Q: What does ML-r2SCAN+rVV10 give for a Pm-3m NiAl(110)/I4/mcm TiSb2(110) junction (remark: this method failed a lab check)?
A: The work of separation is 2.18 J m⁻².

Task: estimate the ML-r2SCAN+rVV10 result for amorphous In22Te67Se11 (remark: a learned potential made the glass).
Answer: Young's modulus (Y) 22.7 GPa

Q: What does ML-r2SCAN with HSE06 band edges give for Cr replacing Nb in monoclinic Nb2O5 (C2/m) (remark: further charges may be stable)?
A: The (0/-1) thermodynamic transition level above the valence band edge is 2.32 eV.

Q: What does ML-r2SCAN give for the (10-11) surface plane of rhombohedral FeMn2(PO4)3 (R-3c)?
A: The surface energy is 0.87 J m⁻².

Q: What does ML-r2SCAN give for the (100) surface of ErPS (Pnma) (from the bulk band edges) (remark: 4f levels left out)?
A: The E_vac − E_VBM is 4.43 eV.

Q: What does ML-r2SCAN+rVV10 give for a Pnma Sr3SiO(010)/Cmcm Ta3N5(110) junction (remark: this method failed a lab check)?
A: The work of separation is 1.75 J m⁻².

Task: estimate the ML-r2SCAN with HSE06's shift result for amorphous Al12S39As36Te13 (remark: a learned potential made the glass; this method failed a lab check).
Answer: predicted Eg (Tauc) 1.25 eV

Q: What does ML-r2SCAN+rVV10 with HSE06 band edges give for the polar orthorhombic hafnia-structured ZrO2(100)/Na(110) interface?
A: The n-type Schottky barrier is 0.74 eV.

Task: estimate the ML-r2SCAN+rVV10 with HSE06 band edges result for Ca replacing Ag in tetragonal AgIn2PSe2 (I-4m2) (remark: further charges may be stable).
Answer: (+1/0) thermodynamic transition level above the valence band edge 0.83 eV

Task: estimate the ML-r2SCAN+rVV10 result for N14H8Cl5O3PS (P-1).
Answer: hole effective mass mp* 11.6 m0

Q: What does ML-HSE06 give for the (0 1 0) surface plane of monoclinic Ba3O2(O2) (P2_1/c) (from the bulk band edges)?
A: The E_vac − E_VBM is 3.65 eV.

Task: estimate the ML-r2SCAN+rVV10 result for the (0 0 1) surface plane of monoclinic Zr5Mn2Ni3I12Br18 (P2_1).
Answer: E_vac − E_VBM 6.53 eV

Task: estimate the ML-HSE06 result for the (0 0 1) surface plane of tetragonal Na2WO4 (P4_32_12) (from the bulk band edges).
Answer: E_vac − E_VBM 7.49 eV

Task: estimate the ML-r2SCAN with HSE06 band edges result for F replacing O in alpha-Li5AlO4 (remark: further charges may be stable).
Answer: (0/-1) thermodynamic transition level above the valence band edge 5.92 eV

Task: estimate the ML-r2SCAN result for rhombohedral LiAsF6 (R-3) (temperature: 300 K).
Answer: kL (no isotope scattering) 2.23 W/m·K

Task: estimate the ML-HSE06 + SOC result for the InGaSb (In fraction 0.125)/In0.4375Ga0.5625As0.3125Sb0.6875 heterojunction on GaSb(001) (remark: this method failed a lab check).
Answer: conduction-band edge of In0.4375Ga0.5625As0.3125Sb0.6875 above that of In0.125Ga0.875Sb -0.32 eV